Surrogate-model predictions

bcc W(111) deposited on Ir3Si(110) by estimated r2SCAN+rVV10 => interface separation energy 6.34 J/m²
Pm-3m NiAl(110) on Fdd2 Ag2O3(110) by estimated r2SCAN+rVV10 (remark: this method failed a lab check: work of separation) => interface separation energy 5.94 J/m²
P2/c ZnWO4(110) on F-43m BeSe(110) by estimated r2SCAN+rVV10 => interface separation energy 0.78 J/m²
R-3m Bi2Te3(0001) on Pnma Sn2S3(001) by estimated r2SCAN+rVV10 => interface separation energy 0.23 J/m²
Au(100) deposited on RbMnF3(100) by estimated r2SCAN+rVV10 (remark: this method failed a lab check: work of separation) => interface separation energy 0.68 J/m²
I4/mmm TiAl3(112) on Pm-3m Cu3Au(100) by estimated r2SCAN+rVV10 => interface separation energy 3.67 J/m²
P63mc Ru7B3(0001) on P63/mmc Ti(0001) by estimated r2SCAN+rVV10 => interface separation energy 6.28 J/m²
SrSnO3(010) deposited on perovskite CaSnO3(010) by estimated r2SCAN+rVV10 => interface separation energy 3.12 J/m²
Ru(10-10) deposited on TiB(101) by estimated r2SCAN+rVV10 => interface separation energy 5.24 J/m²
Ti9Se2(100) deposited on Sr2TiO4(110) by estimated r2SCAN+rVV10 (remark: this method failed a lab check: work of separation) => interface separation energy 2 J/m²
SrHg(100) deposited on Ta2C(0001) by estimated r2SCAN+rVV10 => interface separation energy 2.52 J/m²
Pm-3m CoAl(110) on P-6m2 MoP(10-10) by estimated r2SCAN+rVV10 => interface separation energy 3.13 J/m²
ScAl3(110) deposited on MgSiAs2(101) by estimated r2SCAN+rVV10 (remark: this method failed a lab check: work of separation) => interface separation energy 1.86 J/m²
LaPb3(111) deposited on FePt(101) by estimated r2SCAN+rVV10 => interface separation energy 2.4 J/m²
rhombohedral LaAlO3(11-20) deposited on GdAlO3(100) by estimated r2SCAN+rVV10 => interface separation energy 3.82 J/m²
Pm-3m ScAl3(111) on Fm-3m CaSe(100) by estimated r2SCAN+rVV10 (remark: this method failed a lab check: work of separation) => interface separation energy 0.63 J/m²
DyH2(111) deposited on Sb2Te3(0001) by estimated r2SCAN+rVV10 (remark: this method failed a lab check: work of separation) => interface separation energy 0.87 J/m²
Mg(0001) deposited on NbAs2(001) by estimated r2SCAN+rVV10 => interface separation energy 1.91 J/m²
Pm-3n Cr3Si(100) on Pnma Sr3SiO(010) by estimated r2SCAN+rVV10 (remark: this method failed a lab check: work of separation) => interface separation energy 1.68 J/m²
LaCuO2(01-12) deposited on Cu3AsS4(110) by estimated r2SCAN+rVV10 => interface separation energy 0.55 J/m²
Au(110) deposited on HfPdSn(110) by estimated r2SCAN+rVV10 (remark: this method failed a lab check: work of separation) => interface separation energy 2.8 J/m²
fcc Co(111) deposited on PbO(100) by estimated r2SCAN+rVV10 (remark: this method failed a lab check: work of separation) => interface separation energy 0.93 J/m²
Fm-3m Ir(110) on Fm-3m K2PtCl6(110) by estimated r2SCAN+rVV10 (remark: this method failed a lab check: work of separation) => interface separation energy 1.41 J/m²
NbIr(110) deposited on Bi2Se3O10(100) by estimated r2SCAN+rVV10 (remark: this method failed a lab check: work of separation) => interface separation energy 3.92 J/m²
Cd(0001) deposited on NbP(001) by estimated r2SCAN+rVV10 => interface separation energy 2.58 J/m²
Pt(001) on TiO2(101) (anatase structure) by estimated r2SCAN+rVV10 (remark: this method failed a lab check: a work of adhesion's change between two substrates) => work of interfacial separation per unit area 0.92 J/m²
Co2AlSi2(0001) deposited on Nd2O3(0001) by estimated r2SCAN+rVV10 (remark: this method failed a lab check: work of separation) => interface separation energy 1.73 J/m²
YPt2(110) deposited on MgPd(110) by estimated r2SCAN+rVV10 => interface separation energy 2.5 J/m²
ZrGe(010) deposited on Ru(10-10) by estimated r2SCAN+rVV10 => interface separation energy 4.15 J/m²
Sr(0001) deposited on YZn(111) by estimated r2SCAN+rVV10 => interface separation energy 1.36 J/m²
Zn(0001) deposited on CoF2(100) by estimated r2SCAN+rVV10 (remark: this method failed a lab check: work of separation) => interface separation energy 0.46 J/m²
tetragonal YSi2(103) deposited on TiH2(101) by estimated r2SCAN+rVV10 => interface separation energy 1.63 J/m²